Read every value below as a machine-learned estimate of what the stated method would give, not as a calculation or measurement. Some random noise has been added.

Going by ML-predicted r2SCAN, the interface segregation energy (referenced to the dopant inside the semiconductor, negative if the best interface site attracts it) for an interstitial Li atom at the plane of contact between Ti3Cu4 (relaxed from COD 1525233) and Si(110) (remark: an idealized interface) should be about -0.8 eV.
The predicted association energy (energy released on pairing, with all species neutral) for W at an interstitial site in the first coordination shell of the Co interstitial in 4H-SiC, using ML-predicted HSE06, is 1.96 eV.
As for the first-neighbour pair formed by the C_i defect and the vanadium interstitial in GaN (remark: all defects neutral), the pair binding energy with ML-predicted HSE06 comes out at about 3.1 eV.
Result for an extra Au atom between lattice sites and Co substituting for Al on neighbouring sites in α-Al2O3, ML-predicted HSE06 level, pair dissociation energy (energy needed to split the neutral pair into isolated neutral defects): 1.59 eV.
Applied to the Te_Si substitutional defect in the interfacial region of Ta3Au/Si(110) (remark: an idealized interface), ML-predicted r2SCAN gives the segregation energy as -1.7 eV.
Modelling Se on the O sublattice and substitutional P on the O site side by side in GeO2 (P3121) with ML-predicted HSE06, one finds that the neutral binding energy (referenced to the two isolated neutral defects, positive if pairing is favoured) is 0.4 eV.
In ML-predicted r2SCAN, the relaxed work of adhesion associated with the Ir(111)/Nb2O5(110) (B-type pentoxide structure) interface with Mg at a coverage of 0.58 ML (remark: not checked against measurements) is 2.26 J/m2.
The ML-predicted HSE06 data give the neutral-pair binding energy (positive when the pair is more stable than its separate neutral parts) for N at an interstitial site in the first coordination shell of the Mo_Si substitutional defect in silicon as 2.0 eV.
The table lists the ML-predicted HSE06 interstitial-to-cluster binding energy for a single Pt interstitial bound to a vacancy whose nearest neighbours include two As in germanium (remark: all defects neutral) as 3.6 eV.
With ML-predicted HSE06, the interstitial binding energy (relative to the existing neutral cluster and a distant neutral interstitial, positive if bound) for interstitial Li trapped by a single ZnV defect in Si (Fd-3m) is 1.53 eV.
Within ML-predicted r2SCAN, the bulk-to-interface segregation energy for the Ni3Si/Ge(111) heterointerface hosting Mg on a host lattice site (remark: an idealized interface) comes to -1.6 eV.
Density functional theory with ML-predicted r2SCAN puts the interface segregation energy (referenced to the dopant inside the semiconductor, negative if the best interface site attracts it) for one W atom in an interstitial position sitting between the Ca5Ge3 film and the SiGe(110) surface (remark: an idealized interface) at -1.3 eV.
Entry for silicon with a single Zn interstitial sitting right next to interstitial Al: ML-predicted HSE06 neutral binding energy (referenced to the two isolated neutral defects, positive if pairing is favoured) = about 1.0 eV.
In this work, the solute segregation energy (energy with the dopant at its preferred interface site less that with it in the semiconductor) for an extra Li atom between lattice sites at the plane of contact between amorphous SiO1.22N0.52 and SiGe(001) (remark: an idealized interface; a learned potential made the glass) at the ML-predicted r2SCAN level is about -3.02 eV.
